Estimated by a model fitted to DFT

1. β-Ga2O3 in C2/m, C on O's site next to a vacancy of Ga: ML-predicted HSE06 binding energy (positive if they attract) (C_O(+4) + v_Ga(-1) → C_O–v_Ga(+3)) 6.89 eV
2. alpha-Al2O3 in R-3c, Mg on Al's site next to P on O's site: ML-HSE06 binding energy (positive if they attract) (Mg_Al(-1) + P_O(+4) → Mg_Al–P_O(+3)) 2.46 eV
3. 2H-AlN, Hf_Al-Si_N: estimated HSE06 binding energy (positive if they attract) (Hf_Al(+1) + Si_N(0) → Hf_Al–Si_N(+1)) 0.38 eV
4. monoclinic HfO2 in No. 14, K_Hf-La_Hf: ML-predicted HSE06 binding energy (positive if they attract) (Fermi level at mid-gap) -0.3 eV